Neural-network predictions for materials that may not exist.

ML-r2SCAN+rVV10 run on rhombohedral RaGeB2S6 (space group R-3) finished: net magnetic moment = 0.000 μB per atom
ML-r2SCAN shifted to the HSE06 gap run on monoclinic Y2NSF (space group C2/m) finished: Abbe number = 18.5